Properties predicted by machine learning for possibly hypothetical materials:

We ran ML-r2SCAN+rVV10 on tetragonal Y3SbPt2Se3 (I4/mmm, No. 139) (remark: probably metallic, and in good metals electrons carry most of the heat) and found that its minimum phonon thermal conductivity is 0.60 W m-1 K-1. We ran ML-r2SCAN meta-GGA on monoclinic CrV2O8 (C2/c, No. 15) and found that its minimum phonon thermal conductivity is 1.1 W m-1 K-1. When monoclinic La2MgFeO6 (C2/m, No. 12) is calculated with ML-r2SCAN+U, the minimum phonon thermal conductivity is 1.4 W m-1 K-1. When monoclinic Pt2O3S (C2/m, No. 12) is calculated with ML-r2SCAN+rVV10, the minimum phonon thermal conductivity is 0.76 W m-1 K-1. When Ta15Nb4Re2Pt3 (Pnma) is calculated with ML-r2SCAN meta-GGA (remark: probably metallic, and in good metals electrons carry most of the heat), the minimum phonon thermal conductivity is 0.83 W m-1 K-1. When Mn2V3O8 (Pca21) is calculated with ML-r2SCAN+U, the minimum phonon thermal conductivity is 1.6 W m-1 K-1. We ran ML-r2SCAN+rVV10 on monoclinic LaDy3S6 (P21/m, No. 11) and found that its minimum phonon thermal conductivity is 0.66 W m-1 K-1. When orthorhombic MnSr4Ir (Cmmm, No. 65) is calculated with ML-r2SCAN meta-GGA (remark: probably metallic, and in good metals electrons carry most of the heat), the minimum phonon thermal conductivity is 0.31 W m-1 K-1. When triclinic Sr5Hf2Cu6Pb6S18 (P-1, No. 2) is calculated with ML-r2SCAN meta-GGA, the minimum phonon thermal conductivity is 0.57 W m-1 K-1. When Sr16MgAgIr2Pt4 (Cm) is calculated with ML-r2SCAN meta-GGA (remark: probably metallic, and in good metals electrons carry most of the heat), the minimum phonon thermal conductivity is 0.29 W m-1 K-1. We ran ML-r2SCAN meta-GGA on Ba3CaHf2Ti4Ni18 (R-3m) (remark: probably metallic, and in good metals electrons carry most of the heat) and found that its minimum phonon thermal conductivity is 0.76 W m-1 K-1. We ran ML-r2SCAN+rVV10 on orthorhombic SbI (antimony monoiodide) (Cmcm, No. 63) and found that its minimum phonon thermal conductivity is 0.27 W m-1 K-1. When hexagonal V3GeC2 (P63/mmc, No. 194) is calculated with ML-r2SCAN meta-GGA (remark: probably metallic, and in good metals electrons carry most of the heat), the minimum phonon thermal conductivity is 1.8 W m-1 K-1. We ran ML-r2SCAN meta-GGA on Mg3InZn2 (Cmmm) (remark: probably metallic, and in good metals electrons carry most of the heat) and found that its minimum phonon thermal conductivity is 0.64 W m-1 K-1. When orthorhombic Ag2ZnAl (Pmm2, No. 25) is calculated with ML-r2SCAN meta-GGA (remark: probably metallic, and in good metals electrons carry most of the heat), the minimum phonon thermal conductivity is 0.73 W m-1 K-1. We ran ML-r2SCAN meta-GGA on Cr2CoNiB4 (Pm) (remark: probably metallic, and in good metals electrons carry most of the heat) and found that its minimum phonon thermal conductivity is 2.6 W m-1 K-1. We ran ML-r2SCAN meta-GGA on monoclinic NaY(SeO3)2 (P21/c, No. 14) and found that its minimum phonon thermal conductivity is 0.9 W m-1 K-1. When rhombohedral ordered Mg1.5Zn0.5Zr3Al (R3, No. 146) is calculated with ML-r2SCAN meta-GGA (remark: probably metallic, and in good metals electrons carry most of the heat), the minimum phonon thermal conductivity is 0.82 W m-1 K-1. When orthorhombic Mg3Te2Se (Immm, No. 71) is calculated with ML-r2SCAN+rVV10, the minimum phonon thermal conductivity is 0.68 W m-1 K-1. When tetragonal YAg4Pb6 (I-42m, No. 121) is calculated with ML-r2SCAN meta-GGA (remark: probably metallic, and in good metals electrons carry most of the heat), the minimum phonon thermal conductivity is 0.30 W m-1 K-1. When tetragonal HoHf2Ni5GePt (I4mm, No. 107) is calculated with ML-r2SCAN meta-GGA (remark: probably metallic, and in good metals electrons carry most of the heat), the minimum phonon thermal conductivity is 0.83 W m-1 K-1. When monoclinic BaRuP2O7 (P21/c, No. 14) is calculated with ML-r2SCAN meta-GGA, the minimum phonon thermal conductivity is 1.1 W m-1 K-1. When tetragonal Au2ScO4 (I41/a, No. 88) is calculated with ML-r2SCAN meta-GGA, the minimum phonon thermal conductivity is 1.0 W m-1 K-1. We ran ML-r2SCAN meta-GGA on orthorhombic KLi2AlO3 (Pnma, No. 62) and found that its minimum phonon thermal conductivity is 1.6 W m-1 K-1.